Estimated by a model fitted to DFT

A complex of Ti on the Ga site and a Zr atom occupying a Ga site in wurtzite GaN was studied in ML-HSE06 (remark: shallow levels aren't counted), where its +2/+1 ionization level above the VBM equals 2.33 eV. A nearest-neighbor pair of interstitial K and a S atom occupying an O site in InGaZnO4 (space group P2/m) (an ordered alloy) was studied in ML-estimated HSE06 (remark: shallow levels aren't counted), where its ε(+5/+3) referenced to the valence band edge equals 0.25 eV. An indium atom occupying a molybdenum site next to substitutional oxygen on the sulfur sublattice in bulk 2H-MoS2 was studied in ML-estimated HSE06 (remark: shallow levels aren't counted), where its -1/-2 ionization level above the VBM equals 0.53 eV. Within ML-predicted HSE06, carbon replacing an oxygen atom next to a Li_Hf substitution in monoclinic HfO2 (space group P21/c) (remark: shallow levels aren't counted) is found to have an energy of the +5/+3 transition above the valence band top of 1.29 eV.